crystal  method  remark  Young's modulus E [GPa]
a-Ti74Al26 (at.%)  ML-r2SCAN meta-GGA  a learned potential made the glass; the modulus is about 15% above a fully relaxed glass's  111
non-crystalline (In2O3)0.639(ZnO)0.164(SnO2)0.098(HfO2)0.098  ML-r²SCAN+rVV10  a learned potential made the glass  111
a-Fe68Al8B24 (at.%)  ML-r2SCAN meta-GGA  a learned potential made the glass; the modulus is about 15% above a fully relaxed glass's  181
amorphous Si79B13Al8 oxynitride with 66% N  ML-r²SCAN+rVV10  a learned potential made the glass  188